Fe₁₃In₂ [C2/m, #12], (312) surface plane; ML-r2SCAN meta-GGA; WF 4.26 eV
amorphous Si76Al16Ti8 oxynitride with 9% N; ML-r2SCAN meta-GGA (remark: a learned potential made the glass); formation energy -2.75 eV/atom
TlCd₂InGa₂O₈ [P4, #75]; ML-r2SCAN meta-GGA; electronic part of the relative permittivity (εel) 4.74
Ga₄GeO₈ [C2/m, #12]; ML-r2SCAN meta-GGA; shear modulus 81 GPa
Li4SiO4 [P21/c], (102) surface; ML-r2SCAN meta-GGA; surface formation energy 0.75 J/m2
AlRhGeN₄ [Imma, #74]; ML-r2SCAN meta-GGA (remark: without LO-TO splitting); highest Γ-point phonon frequency 825 cm-1
Ca₅AsN₅ [Pbcm, #57]; ML-r2SCAN meta-GGA; shear modulus 58 GPa
In0.9375Ga0.0625As/AlAs0.0625Sb0.9375 on GaSb(001); ML-HSE06 + SOC (remark: this method failed a lab check); valence band offset Ev(In₀.₉₃₇₅Ga₀.₀₆₂₅As) − Ev(AlAs₀.₀₆₂₅Sb₀.₉₃₇₅) -0.14 eV
GdNbO3 [P21]; ML-r2SCAN meta-GGA; formation energy per atom -3.24 eV/atom
ZnAl₂Te₄(100) contacted by PrPt₂(100); ML-r2SCAN+rVV10 with HSE06 band edges (remark: this method failed a lab check; 4f levels left out); Ec − EF at the interface 1.20 eV
Zr2CuZn2Al [P-3m1]; ML-r2SCAN meta-GGA; estimated energy gap 0.00 eV
Sn₀.₇B₀.₂₄Na₀.₀₆O₁.₇₉ glass; ML-r2SCAN+rVV10 (remark: a learned potential made the glass); elastic modulus (E) 105 GPa